Crystal; Symmetry; Theory; Lowest plasma frequency [eV]
Ni3CoPt2; P4/mmm, #123; ML-r²SCAN; 5.58
Rh4SnSb12; Pmn21; ML-r²SCAN; 1.64
CaZn3AgPd6; P63/mmc; ML-r²SCAN; 4.24
Ir7Cu2; P-31m, #162; ML-r²SCAN; 4.67
Ti4Zn5Si2; P2/m, #10; ML-r²SCAN; 1.91
Sc6PbP2Se3; C2/m, #12; ML-r²SCAN; 2.63
ScNb3Sr2C2; P3m1; ML-r²SCAN; 1.14
PuInAgBiTe8; P2/m, #10; ML-r²SCAN+rVV10; 0.72